C6H5N3OSe (space group P2_1, No. 4) was studied in ML-r2SCAN+rVV10, where its electron effective mass equals 4.7 electron masses. LiSr3NH4 (space group I4/mcm, No. 140) (temperature: 300) was studied in ML-r2SCAN, where its mean lattice thermal conductivity with one isotope of each element at 300 K by the Boltzmann equation in r2SCAN equals 4.0 W/(m K). BaGa2Ag2 (space group I4/mmm) was studied in ML-r2SCAN, where its bulk modulus equals 53 GPa. Within ML-r2SCAN with HSE06's shift, glassy (Zr0.64Hf0.36)O2 (remark: a learned potential made the glass; this method failed a lab check) is found to have an estimated Tauc gap of 5.14 eV. the AlSb0.0625As0.9375/InP0.9375Sb0.0625 heterojunction grown on InP(001) was studied in ML-HSE06+SOC (remark: this method failed a lab check), where its electron barrier from the first layer into the second equals -0.38 eV. Within ML-r2SCAN+rVV10, amorphous Ta46Hf40Al14 oxide (remark: a learned potential made the glass) is found to have a Young's modulus of 117 GPa. bilayer SnTi2S6 was studied in ML-r2SCAN+rVV10 (remark: this method failed a lab check), where its work of separation equals 0.291 J/m². Within ML-r2SCAN+rVV10, glassy Mg–As–Se–S (21 at.% Mg, 18 at.% As, 37 at.% Se and 24 at.% S) (remark: a learned potential made the glass) is found to have a density of 3.65 g/cm³. Within ML-r2SCAN, the MgO (010) surface (space group Pbca, No. 61) is found to have an ionization energy of 5.47 eV. Within ML-r2SCAN+D3, amorphous Te68Se32 (remark: a learned potential made the glass) is found to have a formation energy of 0.09 eV/atom. Ca9Zr39Ni9Sn (space group Amm2, No. 38) was studied in ML-r2SCAN, where its plasma frequency equals 1.55 eV. Within ML-r2SCAN+rVV10, the VS2/single-layer PtSe2 junction is found to have a unrelaxed work of separation of 0.31 J/m².